These calculated values have been blurred a little, so none is exact.

For the (Si(In) + C(As)) complex in CuAu-type InGaAs2 (compositionally ordered alloy) (remark: C_As–Si_In(0) can rearrange into a lower defect), we find the approximate HSE06 complex binding energy (neutral defects, energy cost of separating the pair) to be 0.86 eV.
Property: solute–vacancy binding energy Eb (Eb > 0 for attraction); system: vacancy-mediated Pd diffusion on the Rh sublattice in metallic rhodium (Rh); approximate r2SCAN value: 0.13 eV.
The approximate HSE06 complex binding energy (neutral defects, energy cost of separating the pair) for the (Si(i) + In(Si)) complex in elemental silicon (Si) is 1.30 eV.
System: a bilayer with MoO3 on top of ZrSSe (remark: unreliable, as it has next to no gap; this method failed a lab check: barrier for holes); functional: approximate r2SCAN+rVV10 with HSE06 band edges; barrier height for holes going from ZrSSe to MoO3: 1.90 eV.
For Sc substituting for Al, Ga or In at the In0.5Al0.5As/In0.5Ga0.5As(001) interface (2D concentration of 1.44×10¹⁴ atoms per cm²), we find the approximate r2SCAN interfacial segregation energy relative to bulk In0.5Al0.5As to be -0.01 eV.
Property: barrier height for holes going from CsAu to AgGaS2; system: the cubic CsAu(110)/tetragonal AgGaS2(101) heterojunction; approximate r2SCAN+rVV10 with HSE06 band edges value: about 0.64 eV.
The grain boundary segregation energy for the lowest-energy site for Ni solute in Ta at 700 K, according to approximate r2SCAN, is -1.19 eV.
Approximate r2SCAN (VASP, on a learned potential's structure, cutoff ev: 450, mesh ang: 32, semicore: True) predicts the E_seg per defect for a (10-11) GB in ruthenium decorated with O in void 1, in a supercell 2 times the size of the base cell to be -1.33 eV.
System: the (S(C) + Ga(Si)) complex in 4H-carborundum; functional: approximate HSE06; complex binding energy (neutral defects, energy cost of separating the pair): about 3.5 eV.
Q: What is the approximate r2SCAN+rVV10 with HSE06 band edges barrier height for holes going from Nb2O5 to MgAl2O4 for the monoclinic Nb2O5(100)/cubic MgAl2O4(111) heterojunction? A: -0.31 eV.
For the (v(Ga) + S(O)) complex in β-gallia (remark: S_O–v_Ga(+3) can rearrange into a lower defect; S_O–v_Ga can rearrange into a lower defect), we find the approximate HSE06 trap level Et − Ev (+3/0) to be about 2.32 eV.
According to approximate HSE06, the trap level Et − Ev (-2/-3) for the (Ga(Sb) + Ga(Sb)) complex in gallium(III) antimonide (GaSb) equals about 0.94 eV.
With the approximate HSE06 functional, the impurity transfer energy from bulk GaN to bulk AlN for Sc_Al or Sc_Ga at the AlN/GaN(0001) interface (2D concentration of 2.85×10¹⁴ atoms per cm²) works out to -0.19 eV.
We report the approximate HSE06 energy barrier for migration along [0 0 1] for Cu hopping between interstitial positions in disilicon dinitride oxide (Si2N2O) (Cmc2_1, No. 36, orthorhombic, singly positive) as about 0.5 eV.
Property: electron barrier height shift; system: Sn_i in the a-Ti0.50Si0.50 layer of a contact to Si (site 2, coordination 3 Ti + 6 Si, sample 1); approximate r2SCAN (Ansatz, unrelaxed, spin orbit: False) value: about -0.01 eV.
